{"compound": "AuGa on AlAs(110)", "method": "ML-r2SCAN meta-GGA", "interfacial energy per unit area (γ_int) [J/m²]": 0.77}
{"compound": "NiB/Si(111) stack", "method": "ML-r2SCAN meta-GGA", "interfacial energy per unit area (γ_int) [J/m²]": 0.35}
{"compound": "LaS/In₂AsP(001) stack", "method": "ML-r2SCAN meta-GGA", "interfacial energy per unit area (γ_int) [J/m²]": 0.25}
{"compound": "ScP/ZnS(001) stack", "method": "ML-r2SCAN meta-GGA", "interfacial energy per unit area (γ_int) [J/m²]": -0.13}
{"compound": "Sc₃CoC₄/InGaP₂(110) stack", "method": "ML-r2SCAN meta-GGA", "interfacial energy per unit area (γ_int) [J/m²]": -0.16}
{"compound": "MgGa2 on AlSb(110)", "method": "ML-r2SCAN meta-GGA", "interfacial energy per unit area (γ_int) [J/m²]": 0.51}
{"compound": "PdAs₂/ZnO(0001) stack", "method": "ML-r2SCAN meta-GGA", "interfacial energy per unit area (γ_int) [J/m²]": 1.47}
{"compound": "Mo₃Ge/Si(001) stack, with Ba segregation", "method": "ML-r2SCAN meta-GGA", "interfacial energy per unit area (γ_int) [J/m²]": 1.05}
{"compound": "NiSi2 on AlAs(001)", "method": "ML-r2SCAN meta-GGA", "interfacial energy per unit area (γ_int) [J/m²]": 0.93}
{"compound": "Ta5B6 on AlGaAs2(001)", "method": "ML-r2SCAN meta-GGA", "interfacial energy per unit area (γ_int) [J/m²]": 1.80}
{"compound": "AuPb₂/SiGe(110) stack", "method": "ML-r2SCAN meta-GGA", "interfacial energy per unit area (γ_int) [J/m²]": 0.73}
{"compound": "Ni2Ge on GaN(10-10)", "method": "ML-r2SCAN meta-GGA", "interfacial energy per unit area (γ_int) [J/m²]": 1.70}
{"compound": "HfSi/GaN(000-1) stack", "method": "ML-r2SCAN meta-GGA", "interfacial energy per unit area (γ_int) [J/m²]": 0.47}
{"compound": "CoAl/Cd₂SeTe(110) stack", "method": "ML-r2SCAN meta-GGA", "interfacial energy per unit area (γ_int) [J/m²]": 1.31}
{"compound": "ZrSi on diamond(001)", "method": "ML-r2SCAN meta-GGA", "interfacial energy per unit area (γ_int) [J/m²]": 3.61}
{"compound": "TaRu/AlSb(110) stack", "method": "ML-r2SCAN meta-GGA", "interfacial energy per unit area (γ_int) [J/m²]": 0.26}
{"compound": "Sc₃RuC₄/AlGaN₂(10-10) stack", "method": "ML-r2SCAN meta-GGA", "interfacial energy per unit area (γ_int) [J/m²]": 0.76}
{"compound": "Ni₃Sb/Si(111) stack", "method": "ML-r2SCAN meta-GGA", "interfacial energy per unit area (γ_int) [J/m²]": -0.49}
{"compound": "Zr₂Ag/Ge(111) stack", "method": "ML-r2SCAN meta-GGA", "interfacial energy per unit area (γ_int) [J/m²]": -1.17}
{"compound": "TiS/AlGaN₂(10-10) stack", "method": "ML-r2SCAN meta-GGA", "interfacial energy per unit area (γ_int) [J/m²]": 0.57}
{"compound": "TaC on diamond(110)", "method": "ML-r2SCAN meta-GGA", "interfacial energy per unit area (γ_int) [J/m²]": 4.62}
{"compound": "PdSn₄/InP(001) stack", "method": "ML-r2SCAN meta-GGA", "interfacial energy per unit area (γ_int) [J/m²]": 0.59}
{"compound": "ReSi/AlAs(110) stack", "method": "ML-r2SCAN meta-GGA", "interfacial energy per unit area (γ_int) [J/m²]": 1.70}
{"compound": "Ta3B4 on GaAs(110)", "method": "ML-r2SCAN meta-GGA", "interfacial energy per unit area (γ_int) [J/m²]": 1.71}